A fitted model's guesses for real and hypothetical materials (not calculations):

Within ML-PBE0, La4HfO8 [Cmc21, No. 36] (remark: without LO-TO splitting) is found to have a highest phonon wavenumber at q = 0 (without LO–TO splitting) of 670 cm⁻¹.
Within ML-r2SCAN+rVV10, Mg2ZnS3 [Cc, No. 9] (remark: without LO-TO splitting) is found to have a highest phonon wavenumber at q = 0 (without LO–TO splitting) of 361 cm⁻¹.
Sr3Lu2In2O9 [R32] was studied in ML-r²SCAN (remark: without LO-TO splitting), where its highest phonon wavenumber at q = 0 (without LO–TO splitting) equals 659 cm⁻¹.
Within ML-r²SCAN, YNi3C [Pm-3m, No. 221] (remark: without LO-TO splitting) is found to have a highest phonon wavenumber at q = 0 (without LO–TO splitting) of 537 cm⁻¹.
BaAgNb4P2S20 [P1] was studied in ML-HSEsol (remark: without LO-TO splitting), where its highest phonon wavenumber at q = 0 (without LO–TO splitting) equals 615 cm⁻¹.
Within ML-r2SCAN+rVV10, MgCa3Te4 [P63/mmc, No. 194] (remark: without LO-TO splitting) is found to have a highest phonon wavenumber at q = 0 (without LO–TO splitting) of 265 cm⁻¹.
Within ML-r²SCAN, Ta2Th3 [P6322, No. 182] (remark: without LO-TO splitting) is found to have a highest phonon wavenumber at q = 0 (without LO–TO splitting) of 138 cm⁻¹.
La4Sb2O9 [P1, No. 1] was studied in ML-B3LYP (remark: without LO-TO splitting), where its highest phonon wavenumber at q = 0 (without LO–TO splitting) equals 692 cm⁻¹.
Within ML-r²SCAN, Ba8Be2GeSi5B4O28 [P2] (remark: without LO-TO splitting) is found to have a highest phonon wavenumber at q = 0 (without LO–TO splitting) of 1247 cm⁻¹.
Tl4Ca3F10 [Pmc21] was studied in ML-r²SCAN (remark: without LO-TO splitting), where its highest phonon wavenumber at q = 0 (without LO–TO splitting) equals 436 cm⁻¹.
SbAsSe4 [P1, No. 1] was studied in ML-r2SCAN+rVV10 (remark: without LO-TO splitting), where its highest phonon wavenumber at q = 0 (without LO–TO splitting) equals 276 cm⁻¹.
Within ML-r²SCAN, BaFe2O4 [Cmc21] (remark: without LO-TO splitting) is found to have a highest phonon wavenumber at q = 0 (without LO–TO splitting) of 766 cm⁻¹.
MnV4SnO4F8 [I212121, No. 24] was studied in ML-r2SCAN+U+rVV10 (remark: without LO-TO splitting), where its highest phonon wavenumber at q = 0 (without LO–TO splitting) equals 682 cm⁻¹.
Within ML-r2SCAN+U, V4NiIr3O16 [Cm] (remark: without LO-TO splitting) is found to have a highest phonon wavenumber at q = 0 (without LO–TO splitting) of 852 cm⁻¹.
Within ML-r²SCAN, ordered Sb2Te0.5Se2.5 [P-4m2, No. 115] (remark: without LO-TO splitting) is found to have a highest phonon wavenumber at q = 0 (without LO–TO splitting) of 199 cm⁻¹.
PrMoO4Br [P-1, No. 2] was studied in ML-r²SCAN (remark: without LO-TO splitting), where its highest phonon wavenumber at q = 0 (without LO–TO splitting) equals 964 cm⁻¹.
FeGeMnO6 [P42nm, No. 102] was studied in ML-r2SCAN+U (remark: without LO-TO splitting), where its highest phonon wavenumber at q = 0 (without LO–TO splitting) equals 772 cm⁻¹.
Within ML-r²SCAN, Mg3Te4O11 [P-1, No. 2] (remark: without LO-TO splitting) is found to have a highest phonon wavenumber at q = 0 (without LO–TO splitting) of 801 cm⁻¹.
FeAsS [P21/c, No. 14] was studied in ML-r²SCAN (remark: without LO-TO splitting), where its highest phonon wavenumber at q = 0 (without LO–TO splitting) equals 448 cm⁻¹.
Sr2Sb3PtBr13 [Pmma] was studied in ML-r2SCAN+rVV10 (remark: without LO-TO splitting), where its highest phonon wavenumber at q = 0 (without LO–TO splitting) equals 252 cm⁻¹.
Within ML-r2SCAN+U, ZnZr4(PO4)6 [R-3] (remark: without LO-TO splitting) is found to have a highest phonon wavenumber at q = 0 (without LO–TO splitting) of 1242 cm⁻¹.
Within ML-r²SCAN, RbKZrF6 [P-31c, No. 163] (remark: without LO-TO splitting) is found to have a highest phonon wavenumber at q = 0 (without LO–TO splitting) of 560 cm⁻¹.
Al5P3S3 [Pmm2] was studied in ML-r²SCAN (remark: without LO-TO splitting), where its highest phonon wavenumber at q = 0 (without LO–TO splitting) equals 520 cm⁻¹.
Within ML-r²SCAN, Ca2Ga2SeS4 [P-3m1, No. 164] (remark: without LO-TO splitting) is found to have a highest phonon wavenumber at q = 0 (without LO–TO splitting) of 420 cm⁻¹.